Neural-network predictions for materials that may not exist.

With an ML model of a dielectric-dependent hybrid + spin-orbit coupling, we obtain for a β-(Al₀.₇₅In₀.₂₅)₂O₃/β-Al₁.₂₅In₀.₂₅Ga₀.₅O₃ heterostructure (substrate: β-Ga₂O₃(−201)) (remark: this method failed a lab check) a hole barrier from the first layer into the second of 0.08 eV. Calculations on LaScO3/Sr0.5Ca0.5Sn0.25Ti0.75O3 on GdScO3(001) with an ML model of a dielectric-dependent hybrid + spin-orbit coupling (remark: this method failed a lab check) yield a hole barrier from the first layer into the second of 0.13 eV. Calculations on a KNbO₃/AgTaO₃ heterostructure (substrate: PrScO₃(001)) with an ML model of a dielectric-dependent hybrid + spin-orbit coupling (remark: this method failed a lab check) yield a hole barrier from the first layer into the second of -0.36 eV. Calculations on a PbGeO₃/AgNbO₃ heterostructure (substrate: SrGeO₃(001)) with an ML model of a dielectric-dependent hybrid + spin-orbit coupling (remark: this method failed a lab check) yield a hole barrier from the first layer into the second of -0.13 eV. With an ML model of a dielectric-dependent hybrid + spin-orbit coupling, we obtain for a KNb₀.₂₅Sb₀.₇₅O₃/SrHfO₃ heterostructure (substrate: BiAl₀.₂₅Sc₀.₇₅O₃(001)) (remark: this method failed a lab check) a hole barrier from the first layer into the second of -0.26 eV. With an ML model of a dielectric-dependent hybrid + spin-orbit coupling, we obtain for a β-Lu₀.₇₅In₀.₂₅ScO₃/β-(Al₀.₇₅Ga₀.₂₅)₂O₃ heterostructure (substrate: β-Al₁.₂₅Ga₀.₇₅O₃(010)) (remark: this method failed a lab check) a hole barrier from the first layer into the second of 0.73 eV. Calculations on a KNbO₃/La₀.₅Bi₀.₅Ga₀.₂₅Sc₀.₇₅O₃ heterostructure (substrate: YScO₃(001)) with an ML model of a dielectric-dependent hybrid + spin-orbit coupling (remark: this method failed a lab check) yield a hole barrier from the first layer into the second of -0.84 eV. Calculations on a β-Al₀.₇₅In₀.₂₅GaO₃/β-Al₁.₂₅In₀.₅Ga₀.₂₅O₃ heterostructure (substrate: β-In₀.₂₅Ga₁.₇₅O₃(001)) with an ML model of a dielectric-dependent hybrid + spin-orbit coupling (remark: this method failed a lab check) yield a hole barrier from the first layer into the second of 0.15 eV. With an ML model of a dielectric-dependent hybrid + spin-orbit coupling, we obtain for an AgTaO₃/SrSnO₃ heterostructure (substrate: La₀.₅Bi₀.₅Al₀.₂₅Sc₀.₇₅O₃(001)) (remark: this method failed a lab check) a hole barrier from the first layer into the second of 1.27 eV. Calculations on LaAl0.5Sc0.5O3/LaGa0.5Sc0.5O3 on Sr0.5Pb0.5HfO3(001) with an ML model of a dielectric-dependent hybrid + spin-orbit coupling (remark: this method failed a lab check) yield a hole barrier from the first layer into the second of -0.02 eV. With an ML model of a dielectric-dependent hybrid + spin-orbit coupling, we obtain for a LaScO₃/SrSn₀.₅Ti₀.₅O₃ heterostructure (substrate: AgTa₀.₂₅Sb₀.₇₅O₃(001)) (remark: this method failed a lab check) a hole barrier from the first layer into the second of 0.41 eV. Calculations on a KTa₀.₇₅Nb₀.₂₅O₃/LaGa₀.₇₅In₀.₂₅O₃ heterostructure (substrate: PbSn₀.₅Ti₀.₅O₃(001)) with an ML model of a dielectric-dependent hybrid + spin-orbit coupling (remark: this method failed a lab check) yield a hole barrier from the first layer into the second of 0.04 eV.